Estimated by a model fitted to DFT

When Pm-3n W(110) on Im-3m Cr(110) is calculated with ML-estimated r²SCAN+rVV10, the ideal work of separation is 4.4 J m⁻².
We ran ML-estimated r²SCAN+rVV10 on Fd-3m SrPd2(111) on Fm-3m ZrO2(111) (remark: this method failed a lab check: work of separation) and found that its ideal work of separation is 1.2 J m⁻².
We ran ML-estimated r²SCAN+rVV10 on a PdGe(111) (Pnma)/Cu3Sn(001) (Pmmn) stack and found that its ideal work of separation is 2.1 J m⁻².
We ran ML-estimated r²SCAN+rVV10 on a Bi(01-12) (R-3m)/CaMoO4(101) (I41/a) stack (remark: this method failed a lab check: work of separation) and found that its ideal work of separation is 0.3 J m⁻².
We ran ML-estimated r²SCAN+rVV10 on an AlGaN2(010) (Pmc21) [wurtzite (10-10)]/GaS(0001) (P63/mmc) stack and found that its ideal work of separation is 0.4 J m⁻².
When an Er(0001) (P63/mmc)/Mo2C(111) (Pbcn) stack is calculated with ML-estimated r²SCAN+rVV10, the ideal work of separation is 3.8 J m⁻².
When Pm-3m BaMoO3(100) on Pnma LaInO3(100) is calculated with ML-estimated r²SCAN+rVV10 (remark: this method failed a lab check: work of separation), the ideal work of separation is 1.7 J m⁻².
We ran ML-estimated r²SCAN+rVV10 on a ZrB2(10-11) (P6/mmm)/HfSi(110) (Pnma) stack and found that its ideal work of separation is 3.1 J m⁻².